Machine-learning estimates, not calculations

| crystal | method | remark | work of separation [J/m²] |
|---|---|---|---|
| B2 TiRe(100)/rhombohedral BiI3(0001) | ML-predicted r²SCAN+rVV10 | this method failed a lab check: work of separation | 1.32 |
| cubic HoTe(100)/tetragonal InGaAs2(112) [zincblende (110)] | ML-predicted r²SCAN+rVV10 | this method failed a lab check: work of separation | 0.88 |
| P63/mmc Ru(10-11) on Fd-3m ZrMo2(100) | ML-predicted r²SCAN+rVV10 | - | 5.14 |
| CrB-type NiB(111)/cubic NaBr(100) | ML-predicted r²SCAN+rVV10 | this method failed a lab check: work of separation | 0.37 |
| P-62m SrAs(10-10) on C2/m BiS2(10-1) | ML-predicted r²SCAN+rVV10 | - | 1.24 |
| Ca(111) bonded to Mo-terminated SrMoO3(001) (cubic perovskite structure) | ML-predicted r²SCAN+rVV10 | this method has passed no lab check, and failed one on pairs that react | 2.15 |
| orthorhombic ZrGe2(001)/tetragonal FePt(100) | ML-predicted r²SCAN+rVV10 | - | 3.25 |
| tetragonal TiAl3(001)/A15 Nb3Te(110) | ML-predicted r²SCAN+rVV10 | - | 3.98 |